Approximate values: calculated results with some random noise added.

Entry for PtSeTe on PtSeS (remark: this method failed a lab check: barrier for holes): approximate r2SCAN+rVV10 with HSE06 band edges band offset VBM(bottom layer) − VBM(top layer) = -1.3 eV.
The approximate PBE0 binding energy (C_O^2+ + V_O^2+ ⇌ (C_O–V_O)^4+, positive = bound) for the vacancy–C complex (V_O–C_O) in baddeleyite-type hafnium dioxide is about 0.46 eV.
Turning to La2BiO2(101) [I4/mmm] on top of CaF2(110) [Fm-3m] (remark: this method failed a lab check: work of separation), the approximate r2SCAN+rVV10 work per unit area to separate the interface into two free surfaces amounts to 0.9 J/m2.
The approximate hybrid DFT (HSE06) functional places the E_CBM - E(2-/1-) for the vacancy–N complex (V_O–N_O) in hexagonal lanthanum(III) oxide (remark: a level of N_O–v_O may be missing) at about 0.2 eV.
